Estimates, from a fitted model

# ML-estimated forbidden gap [eV]; ML-estimated highest zone-centre phonon frequency [cm⁻¹]; ML-estimated thermal conductivity [W/(m K)]; ML-estimated isotropic shear modulus [GPa]; ML-estimated volume per atom [Å³/atom]
K₁.₉Tl₀.₁FeGe₃Se₈ | 1.8, 320, 0.77, 10.7, 27.9
La₀.₃₇Y₀.₆₃H₃ | 2.3, 1579, 3.8, 48.3, 10.24
KMg₄P₃ | 1.9, 355, 4.2, 23.3, 23.2
RbHg₂IS₂ | 2.5, 348, 0.36, 9.5, 31.3
BaY₂S₃.₉₅Se₀.₀₅ | 2.9, 333, 1.7, 32.8, 25.5
Ba₀.₄₆Er₀.₀₃₈F₂.₅₄ | 2.7, 728, 1.0, 9.2, 15.90
Ti₀.₀₂Te₀.₉₈Mo₃Se₇I₆ | 1.1, 362, 0.8, 8.8, 31.9
K₃Er(PO₄)₂ [P3̄m1] | 7.4, 1120, 1.8, 31.4, 14.71
Na₃CrC₆N₆ | 3.6, 2098, 2.0, 10.0, 16.47
Cu0.8Ag1.2CdGeS4 | 2.0, 391, 0.9, 21.7, 21.5
CsNa₂AlO₃ | 4.6, 752, 1.4, 26.0, 15.65
Cs₂RbBr₂I | 6.1, 99.3, 0.62, 7.3, 43.0
Ni₃Si₂H₄O₈.₉₁S₀.₀₉ | 4.4, 2398, 4.3, 53, 9.27
CeN₅Si₃ | 3.2, 1063, 10, 111, 11.52
Er₀.₉Lu₀.₁Mo₂AuO₉ [Pnma] | 2.6, 947, 2.4, 29.9, 14.55
RbGaS₃ | 2.8, 459, 1.1, 10.7, 26.7
BaZr(AsO₄)₂ | 4.8, 964, 2.8, 33.6, 15.64
Bi₂FBrO₂ | 2.9, 547, 1.0, 28.5, 17.57
Al₃TlCd₆Ag₄Se₁₄ | 1.7, 368, 0.54, 15.8, 26.2
Sr11P10 [Immm] | 1.1, 378, 2.6, 26.8, 28.5
AsHSe | 2.2, 1695, 2.2, 7.7, 20.8
BaLiPSe4 | 2.6, 480, 1.1, 12.9, 27.5
TeS | 1.4, 316, 1.9, 12.4, 27.7
NbH₈N₄Br | 3.3, 3338, 1.7, 11.5, 10.97